Output of a DFT surrogate (not first-principles results).

ML-r2SCAN with HSE06 band edges run on RaSr3Zr4O12 in I4mm, Zr monovacancy (V_Zr) (remark: further charges may be stable) finished: (0/−1) CTL above the VBM = 1.42 eV
ML-HSE06 run on Sn3AgAlAs2Se2 in Cc, neutral Se monovacancy (V_Se), Se-rich conditions finished: defect formation enthalpy ΔHf = 2.38 eV
ML-r2SCAN run on Ag2AuAlO4 in I-4 finished: conduction-band effective mass = 0.73 m0
ML-r2SCAN run on La6MgIn3 in P2_1/m finished: E_form = -0.40 eV/atom